Output of a DFT surrogate for known or invented materials (not first-principles results)

formula, symmetry, case, functional, result
CuSi4Ni3O12, "Pmmn, No. 59", at 300 kelvin, ML-DFT (r2SCAN), isotopically pure lattice thermal conductivity 7.3 W/(m K)
BaIn2Se2, "R-3m, No. 166", temperature: 300, ML-DFT (r2SCAN), mean lattice thermal conductivity with one isotope of each element at 300 K by the Boltzmann equation in r2SCAN 1.45 W/(m K)
Sr6VFe7O18, "I-4, No. 82", at 300 kelvin, ML-r²SCAN+U, isotopically pure lattice thermal conductivity 1.78 W/(m K)
Sr2HfSe2S2, "I4/mmm, No. 139", at 300 kelvin, ML-r²SCAN+rVV10, isotopically pure lattice thermal conductivity 2.22 W/(m K)
Rb4KSiBiAs2, "P21/m, No. 11", temperature: 300, ML-DFT (r2SCAN), mean lattice thermal conductivity with one isotope of each element at 300 K by the Boltzmann equation in r2SCAN 0.321 W/(m K)
CsCuCl3, "C2/m, No. 12", at 300 kelvin, ML-r²SCAN+rVV10, isotopically pure lattice thermal conductivity 0.64 W/(m K)
Ir2S12Cl3F3, "P1, No. 1", at 300 kelvin, ML-r²SCAN+rVV10, isotopically pure lattice thermal conductivity 0.98 W/(m K)
Ag2CuSbS4, "I-4, No. 82", at 300 kelvin, ML-r²SCAN+rVV10, isotopically pure lattice thermal conductivity 0.62 W/(m K)
ordered BaNa0.5Li0.5Sb, "R3, No. 146", -, ML-r²SCAN+rVV10, mean lattice thermal conductivity with one isotope of each element at 300 K by the Boltzmann equation in r2SCAN 1.58 W/(m K)
Na6Bi2Mg2CrZnO12, "P2, No. 3", temperature: 300, ML-DFT (r2SCAN), mean lattice thermal conductivity with one isotope of each element at 300 K by the Boltzmann equation in r2SCAN 2.79 W/(m K)
LiAg2N3O9, R32, -, ML-r²SCAN+rVV10, mean lattice thermal conductivity with one isotope of each element at 300 K by the Boltzmann equation in r2SCAN 0.77 W/(m K)
BeMgSi2As4, "I-4, No. 82", at 300 kelvin, ML-DFT (r2SCAN), isotopically pure lattice thermal conductivity 35 W/(m K)